Estimated by a model fitted to DFT

formula & method & remark & work per unit area to separate the interface into two free surfaces [J m-2] \\
\hline
hexagonal Pt2Ge (10-11)/cubic LuPd (110) interface & ML-predicted r2SCAN+rVV10 & - & 3.44 \\
hexagonal ZrTe (10-10)/cubic Pt (111) interface & ML-predicted r2SCAN+rVV10 & - & 1.76 \\
tetragonal Pt2Si (100)/orthorhombic RuP2 (010) interface & ML-predicted r2SCAN+rVV10 & this method failed a lab check: work of separation & 2.44 \\
tetragonal WSi2 (001)/orthorhombic BaSi2O5 (100) interface & ML-predicted r2SCAN+rVV10 & this method failed a lab check: work of separation & 0.29 \\
Cmcm HfTe5(010) on Im-3m Mo(111) & ML-predicted r2SCAN+rVV10 & - & 2.07 \\
cubic Pd (100)/orthorhombic FeAl6 (111) interface & ML-predicted r2SCAN+rVV10 & - & 4.66 \\
rhombohedral Ga2O3 (0001)/trigonal Mg4Ta2O9 (0001) interface & ML-predicted r2SCAN+rVV10 & - & 2.26 \\
hexagonal Ni3N (11-21)/trigonal Ho2O2Se (0001) interface & ML-predicted r2SCAN+rVV10 & this method failed a lab check: work of separation & 1.45 \\